ML estimates for possibly hypothetical materials (not first-principles results).

Task: estimate the ML-r2SCAN with HSE06's shift result for Pb49Te28Sb23 glass (remark: a learned potential made the glass; this method failed a lab check).
Answer: estimated Tauc gap 0.65 eV

Q: What does ML-r2SCAN with HSE06's shift give for amorphous Ag36Ge18Hf30Se16 (remark: a learned potential made the glass; this method failed a lab check)?
A: The estimated Tauc gap is 1.88 eV.

Task: estimate the ML-r2SCAN with HSE06's shift result for amorphous Y40Al28Hf23La9 oxide (remark: a learned potential made the glass; this method failed a lab check).
Answer: estimated Tauc gap 5.65 eV

Q: What does ML-r2SCAN with HSE06's shift give for Se65S26Zr9 glass (remark: a learned potential made the glass; this method failed a lab check)?
A: The estimated Tauc gap is 1.53 eV.

Task: estimate the ML-r2SCAN with HSE06's shift result for ZrO2-SrO-SiO2 glass (molar ratio 64:21:15) (remark: a learned potential made the glass; this method failed a lab check).
Answer: estimated Tauc gap 5.33 eV

Task: estimate the ML-r2SCAN with HSE06's shift result for HfO2/SiO2-doped TiO2 glass (9 mol% HfO2 and 8 mol% SiO2) (remark: a learned potential made the glass; this method failed a lab check).
Answer: estimated Tauc gap 4.08 eV

Task: estimate the ML-r2SCAN with HSE06's shift result for Si0.79Zr0.21O1.33N0.44 glass (remark: a learned potential made the glass; this method failed a lab check).
Answer: estimated Tauc gap 4.26 eV

Task: estimate the ML-r2SCAN with HSE06's shift result for amorphous Ti65Bi29W6 oxide (remark: a learned potential made the glass; this method failed a lab check).
Answer: estimated Tauc gap 3.70 eV

Q: What does ML-r2SCAN with HSE06's shift give for ZrO0.48N1.01 glass (remark: a learned potential made the glass; this method failed a lab check)?
A: The estimated Tauc gap is 2.74 eV.

Q: What does ML-r2SCAN with HSE06's shift give for amorphous Sb15Ge10Se75 (remark: a learned potential made the glass; this method failed a lab check)?
A: The estimated Tauc gap is 1.46 eV.

Task: estimate the ML-r2SCAN with HSE06's shift result for amorphous Al43La31Fe26 oxide (remark: a learned potential made the glass; this method failed a lab check).
Answer: estimated Tauc gap 4.58 eV

Task: estimate the ML-r2SCAN with HSE06's shift result for amorphous Ge46Nb42Hf12 oxide (remark: a learned potential made the glass; this method failed a lab check).
Answer: estimated Tauc gap 4.58 eV